Surrogate-model predictions

When a substitutional ruthenium atom next to manganese in an interstitial position in cubic carbon (space group Fd-3m) is calculated with ML-HSE06 (remark: shallow levels aren't counted), the (-/0) level's depth below the conduction band minimum is 0.76 eV.

We ran estimated HSE06 on an aluminum substitutional on zinc next to a barium substitutional on zinc in zinc(II) oxide and found that its E_bind (> 0 is attractive) for Al(Zn)^{+} + Ba(Zn)^{0} ⇌ (Al(Zn)-Ba(Zn))^{+} is 0.14 eV.

When a zinc substitutional on silicon next to the silicon vacancy in 4H-carborundum is calculated with ML-estimated HSE06, the E_bind (> 0 is attractive) for Zn(Si)^{+} + V(Si)^{0} ⇌ (Zn(Si)-V(Si))^{+} is 0.96 eV.

When a beryllium substitutional on aluminum next to a lanthanum substitutional on aluminum in theta-aluminium oxide is calculated with ML-HSE06, the E_bind (> 0 is attractive) for n-type limit, EF = Ec is 0.37 eV.

We ran ML-HSE06 on a sodium substitutional on zirconium next to beryllium in an interstitial position in monoclinic zirconium oxide (remark: shallow levels aren't counted) and found that its (+/2+) level relative to the valence band maximum is 0.27 eV.

When a tungsten substitutional on hafnium next to a tungsten substitutional on hafnium in polar orthorhombic hafnium dioxide (space group Pca21) is calculated with surrogate HSE06 (remark: shallow levels aren't counted), the (+/2+) level relative to the valence band maximum is 3.34 eV.

We ran surrogate r2SCAN on vacancy-assisted diffusion of substitutional niobium on carbon sites in rock-salt tantalum monocarbide and found that its migration barrier is 4.23 eV.

We ran surrogate HSE06 on interstitial N next to interstitial Na in α-quartz SiO2 (space group P3221) and found that its E_bind (> 0 is attractive) for N(i)^{2+} + Na(i)^{+} ⇌ (N(i)-Na(i))^{3+} is -1.6 eV.

We ran surrogate HSE06 on a fluorine substitutional on oxygen next to an antimony substitutional on lanthanum in A-type lanthanum(III) oxide (remark: shallow levels aren't counted) and found that its (+/3+) level relative to the valence band maximum is 2.81 eV.

When an arsenic substitutional on nitrogen next to a gallium substitutional on aluminum in aluminium nitride is calculated with ML-predicted HSE06 (remark: shallow levels aren't counted), the (2+/3+) level's depth below the conduction band minimum is 5.12 eV.

We ran ML-estimated r2SCAN on S migration by the vacancy mechanism in GeO2 (space group P42/mnm) (rutile, on O's site, paired with a vacancy of O, charge +2) and found that its migration barrier is 2.58 eV.

We ran ML-predicted HSE06 on a niobium substitutional on silicon next to a nitrogen interstitial in beta-trisilicon tetranitride and found that its E_bind (> 0 is attractive) for EF = Ev + Eg/2 is 2.14 eV.

We ran ML-HSE06 on hydrogen in an interstitial position next to lithium in an interstitial position in rutile stannic oxide (space group P42/mnm) and found that its E_bind (> 0 is attractive) for neutral pair from neutral constituents is -0.24 eV.

We ran estimated HSE06 on an yttrium substitutional on gallium next to an oxygen interstitial in β-gallia (space group C2/m) and found that its E_bind (> 0 is attractive) for neutral pair from neutral constituents is 0.42 eV.

When a sodium substitutional on boron next to a strontium substitutional on boron in h-boron nitride is calculated with ML-predicted HSE06 (remark: shallow levels aren't counted), the (2-/-) level relative to the valence band maximum is 3.38 eV.

We ran ML-HSE06 on interstitial H next to interstitial N in anatase TiO2 (space group I41/amd) and found that its E_bind (> 0 is attractive) for H(i)^{+} + N(i)^{5+} ⇌ (H(i)-N(i))^{6+} is -0.25 eV.

When beryllium in an interstitial position next to vanadium in an interstitial position in gallium(III) nitride is calculated with ML-HSE06, the E_bind (> 0 is attractive) for Be(i)^{2+} + vanadium(i)^{0} + 2 e⁻ ⇌ (Be(i)-vanadium(i))^{0} is 1.24 eV.

When Bi on Si's site next to interstitial vanadium (V, which isn't a vacancy) in diamond cubic Si (space group Fd-3m) is calculated with ML-predicted HSE06 (remark: shallow levels aren't counted), the (+/2+) level relative to the valence band maximum is 0.57 eV.

We ran ML-HSE06 on a phosphorus substitutional on silicon next to an yttrium substitutional on silicon in zircon-type hafnium orthosilicate and found that its E_bind (> 0 is attractive) for neutral pair from neutral constituents is 6.07 eV.

When a substitutional tin atom next to a substitutional tellurium atom in germanium is calculated with ML-HSE06, the E_bind (> 0 is attractive) for Sn(Ge)^{0} + Te(Ge)^{2+} ⇌ (Sn(Ge)-Te(Ge))^{2+} is 0.06 eV.

When Ti(i) migration in wurtzite beryllia (+2 charge state) is calculated with surrogate r2SCAN, the migration barrier is 1.37 eV.

When interstitial F next to interstitial vanadium (V, which isn't a vacancy) in InGaZnO4 (space group P2/m) (an ordered alloy) is calculated with surrogate HSE06, the E_bind (> 0 is attractive) for F(i)^{-} + vanadium(i)^{+} ⇌ (F(i)-vanadium(i))^{0} is 0.87 eV.